Approximate values: calculated results with some random noise added.

This section concerns a Mg–vacancy defect pair (Mg_Al–V_Al) in wurtzite aluminum nitride (P6_3mc) (remark: Mg_Al–v_Al(-4) may not be converged; Mg_Al–v_Al can rearrange into a lower defect), whose (3−/4−) defect level above the top of the valence band in approximate HSE06 is about 3.5 eV.
Result for P-3m1 CaCd2P2(10-11) on I-42d MgGeP2(110), approximate r2SCAN+rVV10 with HSE06 band edges level, valence-band offset (CaCd2P2 minus MgGeP2): 0.6 eV.
Estimated (3+/+) defect level above the top of the valence band for W on In's site next to interstitial O in InGaZnO4 (P2/m, an ordered alloy) (approximate PBE0): about 1.72 eV.
According to approximate PBE0, the (0/−) defect level above the top of the valence band for a S–Zr defect pair (S_N–Zr_Al) in wurtzite aluminum nitride equals about 5.73 eV.
What does approximate r2SCAN give for the binding energy of the complex (energy cost of separating the pair) for V_Ga^3- + V_P^+ ⇌ (V_Ga-V_P)^2- of a vacancy of Ga next to a vacancy of P in zinc-blende GaP (F-43m) (remark: v_Ga can rearrange into a lower defect; v_P can rearrange into a lower defect)? 2.25 eV.
